Values estimated by a neural network for known or invented materials (not first-principles results):

La7YInAg2 (#189) / ML-r2SCAN / Poisson ratio: 0.332
TbIrP (#62) / ML-r2SCAN / elastic constant (C11): 261 GPa